Surrogate-model predictions

- Fe(110) (Im-3m) grown on W(100) (Pm-3n): estimated r²SCAN+rVV10 ideal work of separation 5.4 J m-2